Estimates, from a fitted model

# ML-estimated melting point [K]; ML-estimated Young's modulus [GPa]
GdFeS3 is 1491 93
KZnO3 is 954 65
LaO is 2674 167
VBr3O is 392 15.5
Lu26Pd9Ru8 is 1453 96
Cs6PrY2I15 is 965 15.0
MgF is 1190 102
LaCo2Sn is 1447 105
K0.2Na0.8Cl is 992 32.7
Hf2N is 2890 268
Ca3Be2Al6Ge3Se20 is 1163 53
SrGa2GeSe6 is 1126 52
Ge2Ag17 is 1001 73
Sr2TcGePbO7 is 1494 101
BeGa2O4 is 1906 279
KAs4F13 is 417 21.4
HfI7Na3 is 812 16.0
PrP2 is 1720 108
Zr2Mn7 is 1600 176
Ti6Ru is 1652 144
Nb5P3 is 2432 283
AlCu2 is 1187 137
Y3Dy is 1630 61
TiNi2P is 1661 236
As1.8Nb0.2O5 is 1078 99
BrCl5 is 189 10.6
C14H16AgF12Cl2O2 (Pna21, #33) is 334 10.7
InPd3 is 1570 143
LiSb(PS3)2 is 769 27.8
Cu2GaPS2 is 1115 95
AgBiO2 is 1201 53
Ga2CuAgSe4 is 1184 62